Predictions of a model fitted to DFT (not first-principles results):

Calculations on ordered CuGa₀.₅Al₀.₅S₂ (I4̄2m) with ML-HSE yield an estimated band gap of 2.21 eV.

With ML-HSE, we obtain for In₂Ga₃Bi₂ (C2/m) an estimated band gap of 0.00 eV.